These calculated values have been blurred a little, so none is exact

approximate HSE06 gives a pair made of a boron-for-carbon substitution and a scandium-for-silicon substitution in 4H-silicon carbide (remark: B_C–Sc_Si(+3) can rearrange into a lower defect; B_C–Sc_Si(+3) has rearranged away from the named sites; B_C–Sc_Si can rearrange into a lower defect) a (0/+3) defect level above the top of the valence band of 0.26 eV. approximate r2SCAN predicts that interstitial antimony diffusion in Si (silicon) (+1 charge state) (remark: In r2SCAN a form with the displaced host atom further from the guest, or the host further rearranged, lies up to 0.3 eV below the lowest compact form) has a 3D migration barrier of 1.19 eV. approximate HSE06 gives a pair made of a sulfur-for-oxygen substitution and hydrogen at an interstitial site in monoclinic hafnium oxide (remark: a level of S_O–H_i may be missing) an Eb (S_O^+2 + H_i^+1 → (S_O–H_i)^+3, energy released on pairing) of 0.02 eV. approximate HSE06 gives a pair made of a hafnium-for-silicon substitution and a silicon-on-nitrogen antisite defect in β-silicon nitride a (−1/0) defect level above the top of the valence band of 3.63 eV. approximate HSE06 predicts that a pair made of a carbon-for-nitrogen substitution and hydrogen at an interstitial site in AlN (aluminum nitride) has a (−2/0) defect level above the top of the valence band of 4.53 eV. approximate HSE06 gives a pair made of a carbon-for-oxygen substitution and a hafnium-for-silicon substitution in quartz (silica) (P3221) (remark: C_O–Hf_Si(-1) has rearranged away from the named sites) a (−1/0) defect level below the bottom of the conduction band of 3.69 eV. approximate HSE06 predicts that a pair made of an iron-for-gallium substitution and a phosphorus-for-nitrogen substitution in GaN (gallium nitride) has a (−1/0) defect level above the top of the valence band of 2.81 eV. approximate HSE06 predicts that a silicon-for-hafnium substitution in HfZrO4 (HZO) (Pc) (an ordered alloy) has a (0/+1) defect level below the bottom of the conduction band of 4.57 eV. approximate HSE06 predicts that a pair made of a fluorine-for-oxygen substitution and an oxygen vacancy defect in cubic scandium oxide (Ia-3) has an Eb (F_O^+1 + Vac_O^0 → (F_O–Vac_O)^+1, energy released on pairing) of 0.28 eV. approximate HSE06 gives In on Ga's site next to Li on Ga's site in β-Ga2O3 (C2/m) an Eb (In_Ga^0 + Li_Ga^-2 → (In_Ga–Li_Ga)^-2, energy released on pairing) of -0.07 eV. approximate HSE06 gives a pair made of a germanium-for-indium substitution and a tungsten-for-indium substitution in c-indium oxide an Eb (neutral defects, energy released on pairing) of -0.39 eV. approximate HSE06 predicts that a pair made of an oxygen vacancy defect and a tin vacancy defect in cassiterite (tin dioxide) (remark: v_O–v_Sn can rearrange into a lower defect; v_Sn(0) can rearrange into a lower defect; the host may rearrange around v_Sn(0); v_Sn can rearrange into a lower defect) has an Eb (neutral defects, energy released on pairing) of 4.3 eV. approximate HSE06 predicts that a vacancy of O next to a vacancy of O in alpha-Al2O3 (R-3c) (remark: v_O–v_O(-4) may not be converged; the host may rearrange around v_O–v_O(-4)) has a (−4/−2) defect level above the top of the valence band of 8.07 eV. approximate HSE06 gives a pair made of a calcium-for-lanthanum substitution and a strontium-for-lanthanum substitution in rhombohedral lanthanum aluminate an Eb (Ca_La^0 + Sr_La^0 → (Ca_La–Sr_La)^0, energy released on pairing) of 0 eV.